Crystal; Space group; Method; Result
K₂Rb₄Be₃O₆; P4₁, No. 76; ML-r²SCAN; high-frequency dielectric constant 2.7
GaTeSe; C222₁, No. 20; ML-r²SCAN; high-frequency dielectric constant ε∞ (r2SCAN) 10
LaAg₅F₈; I-4m2, No. 119; ML-r2SCAN and HSE06; high-frequency dielectric constant 2.9
Ba7SrNi8F32; P1; ML-r2SCAN+U and HSE06; high-frequency dielectric constant 2.4
Mg₃TiAs₄(BF₄)₄F₁₈; R3, No. 146; ML-r²SCAN; high-frequency dielectric constant ε∞ (r2SCAN) 2.1
Cd4OF6; P42/nmc; ML-HSE06; high-frequency dielectric constant 2.8
Li2BeGeS4; I-42m; ML-r²SCAN; high-frequency dielectric constant 4.7
SrYSbTe; R3m; ML-HSE06; high-frequency dielectric constant 9
CdZnSbAs; Pca21; ML-r²SCAN; high-frequency dielectric constant ε∞ (r2SCAN) 20
CaCd₂Sb₂; P-3m1, No. 164; ML-HSE06; high-frequency dielectric constant 13
Sr₃Ac₄Mg₃Ti₆O₂₄; R3, No. 146; ML-r²SCAN; high-frequency dielectric constant 4.9
Na₈LaY₇Cd₁₆S₃₂; Pm, No. 6; ML-r²SCAN; high-frequency dielectric constant 5.1